Output of a DFT surrogate (not simulated directly).

When amorphous Sn18Si82 is calculated with ML-r2SCAN+rVV10 (remark: a learned potential made the glass), the mean bond length ⟨d⟩ is 2.528 Å. When amorphous germanium-antimony-selenium-sulfur (6 at.% Ge, 32 at.% Sb, 46 at.% Se and 16 at.% S) is calculated with ML-r2SCAN+rVV10 (remark: a learned potential made the glass), the mean bond length ⟨d⟩ is 2.550 Å. We ran ML-r2SCAN+rVV10 on a-Zr16.3K12.7Si10.7O60.3 (remark: a learned potential made the glass) and found that its mean bond length ⟨d⟩ is 2.295 Å. We ran ML-r2SCAN+rVV10 on amorphous Zr79Ti14Al7 oxide (remark: a learned potential made the glass) and found that its mean bond length ⟨d⟩ is 2.093 Å. We ran ML-r2SCAN meta-GGA on iron-silicon-boron metallic glass (63 at.% Fe, 23 at.% Si and 14 at.% B) (remark: a learned potential made the glass) and found that its mean bond length ⟨d⟩ is 2.480 Å. When a-Si27.7Ba8In4.4O39.5N20.4 is calculated with ML-r2SCAN+rVV10 (remark: a learned potential made the glass), the mean bond length ⟨d⟩ is 2.122 Å. We ran ML-r2SCAN+rVV10 on a-Si19.6Zn10Ta6.1O64.3 (remark: a learned potential made the glass) and found that its mean bond length ⟨d⟩ is 1.782 Å. We ran ML-r2SCAN meta-GGA on amorphous Cu78La22 (remark: a learned potential made the glass) and found that its mean bond length ⟨d⟩ is 2.842 Å.